These calculated values have been blurred a little, so none is exact.

The approximate r²SCAN+rVV10 with HSE06 band edges result for the ΔEc (CH relative to PdSe2) of a vertical CH/PdSe2 heterostructure of monolayers is about 2.41 eV.
Method: approximate r²SCAN+rVV10 with HSE06 band edges; property: ΔEc (MoSeS relative to WSeS); structure: a vertical MoSeS/WSeS heterostructure of monolayers; value: about 0.17 eV.
For a vertical BiOCl/MoxW1−xSe2 (x = 0.75) heterostructure of monolayers, we find the approximate r²SCAN+rVV10 with HSE06 band edges ΔEc (BiOCl relative to Mo0.75W0.25Se2) to be -1.13 eV.
The approximate r²SCAN+rVV10 with HSE06 band edges result for the ΔEc (SnSe2 relative to MoSeTe) of SnSe2 on MoSeTe (remark: unreliable, as it has next to no gap) is about -1.71 eV.
For a vertical GaTe/MoxW1−xS2 (x = 0.75) heterostructure of monolayers, the ΔEc (GaTe relative to Mo0.75W0.25S2) expected from approximate r²SCAN+rVV10 with HSE06 band edges is about 0.76 eV.
The ΔEc (antimonene relative to WS2) for a vertical antimonene/WS2 heterostructure of monolayers, according to approximate r²SCAN+rVV10 with HSE06 band edges, is 0.25 eV.
At the approximate r²SCAN+rVV10 with HSE06 band edges level, the ΔEc (SnSe2 relative to In2Se3-oct) for SnSe2 on In2Se3-oct is about 0.4 eV.
In the case of a vertical WSeS/ZrSeS heterostructure of monolayers, the ΔEc (WSeS relative to ZrSeS) from approximate r²SCAN+rVV10 with HSE06 band edges is about 0.28 eV.
In the approximate r²SCAN+rVV10 with HSE06 band edges description of a vertical PtS2/MoxW1−xS2 (x = 0.75) heterostructure of monolayers, the ΔEc (PtS2 relative to Mo0.75W0.25S2) is -0.54 eV.
The ΔEc (InSe relative to BiITe) for a vertical InSe/BiITe heterostructure of monolayers, according to approximate r²SCAN+rVV10 with HSE06 band edges, is 0.4 eV.
Using approximate r²SCAN+rVV10 with HSE06 band edges, we find that the ΔEc (MgI2 relative to HfNCl) for MgI2 on HfNCl is 1.7 eV.
Approximate r²SCAN+rVV10 with HSE06 band edges ΔEc (HfSSe relative to WTeSe) for a vertical HfSSe/WTeSe heterostructure of monolayers: about -0.67 eV.
Next is HfS3 on WSi2N4, where approximate r²SCAN+rVV10 with HSE06 band edges puts the ΔEc (HfS3 relative to WSi2N4) at -1.85 eV.
What does approximate r²SCAN+rVV10 with HSE06 band edges give for the ΔEc (PtSeTe relative to Mo0.5W0.5Se2) of a vertical PtSeTe/MoxW1−xSe2 (x = 0.5) heterostructure of monolayers? about -0.1 eV.
The approximate r²SCAN+rVV10 with HSE06 band edges value of the ΔEc (WSe2 relative to MoSSe) for a vertical WSe2/MoSSe heterostructure of monolayers is 0.03 eV.
The value we adopt for the approximate r²SCAN+rVV10 with HSE06 band edges ΔEc (LaOI relative to HfS2) of a vertical LaOI/HfS2 heterostructure of monolayers is about 2.90 eV.
If you need the ΔEc (MoSeTe relative to GaS) for a vertical MoSeTe/GaS heterostructure of monolayers, approximate r²SCAN+rVV10 with HSE06 band edges gives 0.7 eV.
